{"formula": "non-crystalline silicon hafnium boron oxynitride (Si₀.₅₄Hf₀.₂₆B₀.₂O₁.₄₂₉N₀.₃₁₄)", "xc": "ML-r2SCAN+rVV10", "remark": "a learned potential made the glass", "E [GPa]": 88}
{"formula": "non-crystalline As₀.₄₇Te₀.₃₈Al₀.₀₉Ga₀.₀₆", "xc": "ML-r2SCAN+rVV10", "remark": "a learned potential made the glass", "E [GPa]": 26.1}